Estimates, from a fitted model

The room-temperature ML-estimated Poisson's ratio of Ni3.04Al0.88Ta0.068W0.012 is 0.32. The room-temperature ML-estimated average volume per atom of Rb2Zn3P4H4O12 is 14.8 Å³. The room-temperature ML-estimated band gap of LiLa0.25Bi0.75S2 (Fm-3m, cubic) is 1.2 eV. The room-temperature ML-estimated band gap of Zn0.95Be0.05GeAs2 is 1.0 eV.